Estimates for ideal, clean interfaces

When Fm$\bar{3}$m LaN(100) deposited on Fm$\bar{3}$m CaS(100) is calculated with ML-predicted r²SCAN+rVV10, the work of separation is 0.5 J/m². When Pnma Fe3C(010) on Fd-3m LiGa(111) is calculated with ML-predicted r²SCAN+rVV10, the work of separation is 2.2 J/m². When P4/mmm NbRu(110) deposited on P6$_{3}$/mmc Sr(10$\bar{1}$1) is calculated with ML-predicted r²SCAN+rVV10, the work of separation is 2.1 J/m². When Pm$\bar{3}$n Nb$_{3}$Sn(110) deposited on Fd$\bar{3}$m LuRh$_{2}$(100) is calculated with ML-predicted r²SCAN+rVV10, the work of separation is 4.8 J/m². When R3m NiS(10$\bar{1}$1) deposited on P4/mmm CuAu(001) is calculated with ML-predicted r²SCAN+rVV10, the work of separation is 2.4 J/m². When Fm$\bar{3}$m Cu(111) deposited on F$\bar{4}$3m InP(111)A is calculated with ML-predicted r²SCAN+rVV10 (remark: this method failed a lab check: work of separation), the work of separation is 1.5 J/m². We ran ML-predicted r²SCAN+rVV10 on Ba(110) bonded to SnO$_{2}$(101) (remark: this method failed a lab check: a work of adhesion's change between two substrates) and found that its work of separation is 3.5 J/m². We ran ML-predicted r²SCAN+rVV10 on Im$\bar{3}$m V(110) deposited on Fddd Sc$_{2}$Te$_{3}$(001) (remark: this method failed a lab check: work of separation) and found that its work of separation is 1.9 J/m².